crystal & space group & case & functional & median mean free path of heat-carrying phonons [nm] \\
\hline
monoclinic CdGeLi$_2$S$_3$Se & Cm, #8 & T = 300 K & ML-DFT (r2SCAN) & 93 \\
cubic Ca$_6$TiS$_8$ & Fm$\bar{3}$m & at 300 K & ML-r²SCAN+rVV10 & 30.1 \\
triclinic Na$_6$Sc$_3$Cr$_5$Pt$_2$O$_{16}$ & P1 & at 300 K & ML-r²SCAN+U & 37 \\
cubic Ca$_6$HfO$_8$ & Fm$\bar{3}$m & at 300 K & ML-DFT (r2SCAN) & 56 \\
rhombohedral Mg$_2$Sc$_2$O$_5$ & R3m & at 300 K & ML-DFT (r2SCAN) & 43 \\
monoclinic SiAl$_2$O$_5$ & P2$_1$/c & at 300 K & ML-DFT (r2SCAN) & 73 \\
rhombohedral Sr$_3$CaPdO$_6$ & R$\bar{3}$c & at 300 K & ML-DFT (r2SCAN) & 27.2 \\
Mn15O20Br6 & Fm-3m & at 300 K & ML-r²SCAN+U & 68 \\
Zr2TiIr3Bi3 & I-4m2 & at 300 K & ML-DFT (r2SCAN) & 88 \\
rhombohedral Sc$_3$IrO$_6$ & R$\bar{3}$ & at 300 K & ML-DFT (r2SCAN) & 72 \\
monoclinic Si$_3$AgRuSe$_2$O$_{14}$ & Cm & at 300 K & ML-DFT (r2SCAN) & 4.8 \\
orthorhombic Al$_2$Te$_2$S & Pmn2$_1$ & at 300 K & ML-r²SCAN+rVV10 & 71 \\
monoclinic K$_3$GaSe$_3$ & P2$_1$/c & at 300 K & ML-r²SCAN+rVV10 & 7.0 \\
hexagonal RbTa$_3$O$_8$ & P6$_3$ & at 300 K & ML-DFT (r2SCAN) & 10.1 \\
orthorhombic Ba$_5$VN$_5$ & Pbcm & at 300 K & ML-DFT (r2SCAN) & 20.1 \\
rhombohedral CdLa$_2$HfO$_6$ & R3 & at 300 K & ML-DFT (r2SCAN) & 42 \\
orthorhombic Ca$_2$IrSe$_3$F$_2$ & Pnma & at 300 K & ML-DFT (r2SCAN) & 11.3 \\
orthorhombic Ga$_5$P$_3$Se$_2$O & Pmm2 & at 300 K & ML-DFT (r2SCAN) & 121 \\
monoclinic HgMg$_2$NaTe$_5$Y & C2/c, #15 & T = 300 K & ML-r²SCAN+rVV10 & 9.0 \\
orthorhombic BaNdTlTe$_3$ & Pnma & at 300 K & ML-r²SCAN+rVV10 & 11.2 \\
NiMnFeO4 & Imma & at 300 K & ML-r²SCAN+U & 100 \\
BeSiF6 & R-3 & at 300 K & ML-DFT (r2SCAN) & 13.3 \\
monoclinic La$_6$WO$_{12}$ & C2/c & at 300 K & ML-DFT (r2SCAN) & 38 \\
tetragonal ordered Zn$_{0.5}$Hg$_{0.5}$Te & I$\bar{4}$2d & at 300 K & ML-r²SCAN+rVV10 & 40 \\